Compound  Space group  Case  Functional  Remark  Result
non-crystalline Co0.41K0.24Si0.35  -  -  ML-r²SCAN  a learned potential made the glass; the modulus is about 15% above a fully relaxed glass's  Young's modulus 45.5 GPa
GeTe2  P-3m1, trigonal  pair of Te_Ge and Ge_Te antisite defects, charge: 0  ML-r2SCAN+rVV10  -  E_f (close antisite pair) 0.52 eV
Si4TiZr(142) slab  Amm2, orthorhombic  -  ML-r²SCAN  -  E_surf 1.66 J/m2
glassy MgSiYTiOxNy (Mg:Si:Y:Ti = 51:25:19:5, O:N = 72:28)  -  -  ML-r²SCAN  a learned potential made the glass  energy of formation -2.54 eV/atom
C8CaKTa(001) slab  P4mm, tetragonal  -  ML-BEEF-vdW, on RPBE's structures  -  ΔE_ads of H* (DFT, BEEF-vdW) 0.06 eV
CuGa2Ni3Sc2(001) slab  P4/mmm, tetragonal  -  ML-r²SCAN  -  electron work function 4.28 eV
TaV2 on β-Ga2O3(010)  -  -  ML-r2SCAN with HSE06 band edges  this method failed a lab check  Ec − EF at the interface 0.25 eV
MnO8Sc4  P6_3, hexagonal  -  ML-r2SCAN+U and HSE06  -  low-frequency dielectric constant 18.8
La3In/H-terminated diamond(111)  -  -  ML-r2SCAN with HSE06 band edges  this method failed a lab check  Ec − EF at the interface 3.71 eV
amorphous La79W21  -  -  ML-r²SCAN  a learned potential made the glass  formation energy E_f 0.19 eV/atom
amorphous silicon lanthanum aluminum titanium oxide (La/(Si+La+Al+Ti) = 0.14, Al/(Si+La+Al+Ti) = 0.09, Ti/(Si+La+Al+Ti) = 0.08)  -  -  ML-r2SCAN+rVV10  a learned potential made the glass  formation energy E_f -3.13 eV/atom
FeIn2O9Y3  P-1, triclinic  -  ML-r²SCAN  -  shear modulus 69 GPa
HfC/4H-SiC(000-1)  -  -  ML-r²SCAN  -  interfacial energy 1.69 J/m2
glassy Y0.18Si0.14Te0.68  -  -  ML-r2SCAN+rVV10  a learned potential made the glass  formation energy E_f -0.38 eV/atom
Co/SiGe(110)  -  -  ML-r²SCAN  -  interfacial energy 1.12 J/m2
BaxCa1−xTiO3 (x = 0.5)/NaNbO3 heterojunction on KTaO3(001)  -  -  an ML model of a dielectric-dependent hybrid + SOC  this method failed a lab check  conduction band discontinuity ΔEc (positive if higher in NaNbO3) -0.29 eV
CFeLi2O7V  Cc, monoclinic  -  ML-r2SCAN+U  -  ΔHf -2.05 eV/atom
Cu3PdY4  P4/mmm, tetragonal  pair of Cu_Pd and Pd_Cu antisite defects, charge: 0  ML-r²SCAN  -  E_f (close antisite pair) 0.03 eV
Co2NbPb3Sc9Te8  Pm, monoclinic  -  ML-r2SCAN+rVV10  -  estimated electronic band gap 0.00 eV
Zn0.625Cd0.375S0.125Se0.875/AlAs1−xPx (x = 0.125) heterojunction on GaAs(001)  -  -  ML-HSE06 + SOC  this method failed a lab check  conduction band discontinuity ΔEc (positive if higher in AlAs0.875P0.125) 0.44 eV
BiAlxSc1−xO3 (x = 0.75)/NaxAg1−xSbO3 (x = 0.5) heterojunction on LaAlO3(001)  -  -  an ML model of a dielectric-dependent hybrid + SOC  this method failed a lab check  conduction band discontinuity ΔEc (positive if higher in Na0.5Ag0.5SbO3) -1.74 eV
Ni(111) deposited on CaMoO4(001) (scheelite structure)  -  -  ML-r2SCAN+rVV10 with HSE06 band edges  -  Ec − EF at the interface 0.72 eV
BiO4Sr2  Pbam, orthorhombic  -  ML-r2SCAN+rVV10  -  shear modulus 47.6 GPa
Ca2CsLaTe4  C222_1, orthorhombic  -  ML-r²SCAN  -  r2SCAN-calculated ε_inf 5.82
BaLiMnO3  Cmcm, orthorhombic  -  ML-r2SCAN+U and HSE06  -  high-frequency dielectric constant ε∞ 4.05
FLaSc(105) slab  I4/mmm, tetragonal  -  ML-GGA-PBEsol  -  electron work function 2.91 eV
CaTi3C2N2  P63/mmc  -  ML-r²SCAN  -  ΔHf -1.27 eV/atom
SSc2Se2(0001) slab  R-3m, rhombohedral  from the bulk band edges  ML-HSE  -  E_vac − E_VBM 6.67 eV
ClDyO4S(10-1) slab  C2/m, monoclinic  -  ML-r²SCAN  -  E_surf 0.41 J/m2
ZrPd3/SiGe(110)  -  -  ML-r²SCAN  -  interfacial energy 0.79 J/m2
Mg2OSe  P4/nmm, tetragonal  -  ML-HSE  -  high-frequency dielectric constant ε∞ 4.71
B2 TlCl(110)/trigonal Pd3P2S8(0001) interface  -  -  ML-r2SCAN+rVV10  this method failed a lab check  work of interfacial separation 0.15 J/m2